Approximate values from a learned model for possibly hypothetical materials (not calculations)

NbO on BeTe(110)
functional: ML-DFT-r2SCAN
interface energy E_int: -0.89 J/m²

La2Sc2Si(110) surface (C2/c, monoclinic)
functional: ML-DFT (LDA)
surface energy per unit area: 1.07 J/m²

Cmcm NbB(010) on I4/mmm Ba4Sb2O(001)
functional: ML-r²SCAN+rVV10 with HSE06 band edges
remark: this method failed a lab check
n-type Schottky barrier height: -0.14 eV

ZrRh2In (P1, triclinic)
functional: ML-DFT-r2SCAN
modulus of rigidity (G): 59 GPa

amorphous hafnium yttrium oxynitride (Hf0.73Y0.27O0.952N0.609)
functional: ML-DFT-r2SCAN
remark: a learned potential made the glass
static dielectric constant ε_0: 22.6

eulytine-type Bi4Ge3O12 (100)/orthorhombic AlGaN2 (110) [wurtzite (10-10)] interface
functional: ML-r²SCAN+rVV10
remark: this method failed a lab check
interfacial work of separation: 1.72 J/m²

Hf2PNSe (Pnma, orthorhombic)
functional: ML-r²SCAN+rVV10
electron effective mass m*: 0.49 m_0

Co–Ni–P metallic glass (76 at.% Co, 20 at.% Ni and 4 at.% P)
functional: ML-DFT-r2SCAN
remark: a learned potential made the glass
energy of formation ΔE_f: 0.06 eV per atom

MgInAsTe (Pmn21, orthorhombic)
functional: ML-DFT-r2SCAN
electronic contribution to the dielectric constant from r2SCAN: 7.69

ScIn2Ga2Ag (C2/m, monoclinic)
functional: ML-DFT-r2SCAN
Drude plasma energy ħΩ_p: 4.90 eV

a-In0.6Te0.4Ox
functional: ML-DFT-r2SCAN
remark: a learned potential made the glass
static dielectric constant ε_0: 16.9

TlIn5S6 (P21/m, monoclinic), sulfur interstitial migration, path: the easiest
functional: ML-HSE06 on a learned potential's paths
migration energy: 1.39 eV

BaSe2Br6 (P21/c, monoclinic)
functional: ML-HSE06+D3
ΔE_f: -0.85 eV per atom

RbMoO4(001) surface (Imma, orthorhombic)
functional: ML-r²SCAN+U+rVV10
ionization potential (IP): 6.27 eV

PdSn3 on an AlN (10-10) substrate
functional: ML-r²SCAN with HSE06 band edges
remark: this method failed a lab check
n-type Schottky barrier height: 2.71 eV

zinc difluoride(110) surface (Fm-3m, cubic), from the bulk band edges
functional: ML-DFT-HSE06
ionization potential (IP): 9.75 eV